ML MoSSe (Se side down) in contact with Rh (100) by ML-r2SCAN+rVV10 with HSE06 band edges (remark: this method failed a lab check) => Schottky barrier to the conduction band 1.0 eV
germanium-arsenic-tellurium-selenium glass (21 at.% Ge, 26 at.% As, 8 at.% Te and 45 at.% Se) by ML-r2SCAN+rVV10 (remark: a learned potential made the glass) => formation energy per atom -0.1 eV atom⁻¹
Sr3In4Bi2 [No. 162] by ML-r2SCAN+rVV10 => ħω_p 1.8 eV
CoAl6TcSi16O40(O2)4 [No. 1] by ML-r2SCAN+rVV10 => K0 51 GPa
amorphous B67Hf23Te6Ag4 oxide by ML-r2SCAN+rVV10 (remark: a learned potential made the glass) => formation energy per atom -2.7 eV atom⁻¹
Fm-3m ZrO2(111) on I-42d MgGeAs2(100) by ML-r2SCAN+rVV10 with HSE06 band edges => Ev(ZrO2) - Ev(MgGeAs2) -3.4 eV
Zr4CuPd3 [No. 123] by ML-r2SCAN => predicted electronic band gap 0.0 eV
Si24.5Sc6.6Al4.3La3.5O42.2N18.9 glass by an ML model of a learned potential => mass density 3.3 g cm⁻³